Machine-learning estimates (not calculations)

## BaYAgF6 [P-31c]
ML-DFT (r2SCAN) results
amorphous limit of the lattice thermal conductivity: 0.54 W/mK

## ZrTiMoAu [P4mm]
ML-DFT (r2SCAN) results
elastic stiffness C11: 226 GPa

## TiRu5Si4 [P4/mmm]
ML-DFT (r2SCAN) results
elastic stiffness C33: 463 GPa

## GeInTe [Pnma]
ML-DFT (r2SCAN) results
crystallographic density D_x: 5.5 g/cm³

## NiGeSn2 [C2]
ML-DFT (r2SCAN) results
DOS at E_F: 0.32 per eV per atom

## Y2ZnIn27Cu2GeB3 [C2/m]
ML-DFT (r2SCAN) results
λ at the reflectance dip: 554 nm

## CaAc2TiO6 [P21/c]
ML-r2SCAN shifted to the HSE06 gap results
Abbe number V_d: 33

## Ca3Mn2WO9 [P-3m1]
ML-DFT (r2SCAN) results
energy span of the magnon dispersion: 179 meV

## CuSiGePd5 [Immm]
ML-DFT (r2SCAN) results
real part of the dielectric constant at a wavelength of 633 nm: -4

## Y3Sc4Ga4 [Immm]
ML-DFT (r2SCAN) results
hyperbolic bandwidth: 0.00 eV

## SnMo4O9 [P4/n]
ML-r2SCAN+U results
maximum atomic magnetic moment μ_max: 0.9 Bohr magnetons

## TaRhCoPd [F-43m]
ML-DFT (r2SCAN) results
spectral reflectance R(λ) at 650 nm: 56 %

## Mn3Sb [Fm-3m]
ML-DFT (r2SCAN) results
lowest plasmon excitation energy: 16 eV

## Ca2Zn2Fe [Immm]
ML-DFT (r2SCAN) results
interband ε_2 at 1 eV: 35

## pyrochlore Yb2Ti2O7
ML-hybrid DFT (HSE06) results
refr. index: 2.2

## ordered Al2.5Ga0.5Zn2 [P4/mmm]
ML-DFT (r2SCAN) results
bulk/shear modulus ratio: 3.6